Approximate values from a learned model for real and hypothetical materials (not first-principles results)

compound  space group  method  imaginary part of the dielectric constant due to interband transitions at 0.75 eV
Mg5Ga3Si2Ir2  P4mm  ML-DFT-r2SCAN  21.1